* C<sub>4</sub>H<sub>16</sub>I<sub>4</sub>N<sub>2</sub>O<sub>2</sub>Ge [P2<sub>1</sub>/c], (010) slab: ML-r²SCAN+rVV10 E<sub>surf</sub> 0.18 J m-2
* KZnSb [P6<sub>3</sub>/mmc], (30-31) slab: ML-r²SCAN+rVV10 E<sub>surf</sub> 0.54 J m-2